# Machine-learning estimates for materials that may not exist (not first-principles results)

[ML-HSE06 with spin–orbit coupling] Ga₀.₂₅Al₀.₇₅Sb/Al₀.₇₅In₀.₂₅Sb heterojunction on a (001) In₀.₅Al₀.₅Sb substrate (remark: this method failed a lab check): hole barrier from Al₀.₇₅Ga₀.₂₅Sb into In₀.₂₅Al₀.₇₅Sb = 0.08 eV
[ML-r²SCAN] Zr₃Os₃Si₂B in P6̄2m, (112̄1) slab: surface energy σ = 2.38 J m-2
[ML-r²SCAN] LaSc(BO₃)₂ in P2₁/m: estimated band gap = 4.83 eV
[ML-r²SCAN+rVV10] film of cubic ZnS(110) on monoclinic Y₂MoO₆(010), fit 2 (remark: this method failed a lab check): ideal work of separation (W_sep) = 0.80 J m-2
[ML-r²SCAN+U+rVV10] Ti₃V₂Ni₂H₆Cl₂₁ in P6₃/mmc: effective mass of electrons = 19.1 m0
[ML-r²SCAN] kalistrontite (potassium strontium sulfate), (112̄0) slab: surface energy σ = 0.39 J m-2
[ML-r²SCAN+rVV10] amorphous Ni94Fe6 oxynitride with 40% N (remark: a learned potential made the glass): mass density = 5.97 g/cm³
[ML-r²SCAN+rVV10, quasi-harmonic to first order] BaC₆ in P6/mmm: r²SCAN orientation-averaged coefficient of linear thermal expansion at room temperature = 10.1 ppm/°C
[ML-r²SCAN] Ta₃Au₈B in Im3̄m: unscreened plasma frequency = 3.85 eV
[ML-r²SCAN] LaGe on top of ZnS(001): interfacial energy σ = -1.33 J m-2
[ML-PBEsol] KAm(NH₂)₄ in C2/c, (111̄) slab: surface energy σ = 0.18 J m-2
[ML-r²SCAN+rVV10] P-3m1 PtSe2(0001) on Fm-3m PbS(100) (remark: this method failed a lab check): ideal work of separation (W_sep) = 0.42 J m-2
[ML-r²SCAN] PbZnSO₄ in P1̄: static relative permittivity = 17.1
[ML-r²SCAN] Ba₇HgTe₇ in P4/nmm: static relative permittivity = 14.2
[ML-r²SCAN+U] nickel perrhenate in P3̄m1: heat of formation = -1.67 eV atom⁻¹
[ML-r²SCAN+rVV10] Cs₂Co₃Ga₁₃ in Amm2, (015) slab: surface energy σ = 0.80 J m-2